crystal, functional, remark, unrelaxed work of separation [J/m2]
largely disordered Pb3Ni in contact with a-ZrO2, ML-r²SCAN, a learned potential made the glass, 0.3